Approximate values from a learned model for known or invented materials

Crystal  Symmetry  Theory  Surface energy σ [J/m²]
Fe3Pd(100) surface  Fm-3m  ML-r²SCAN  2.1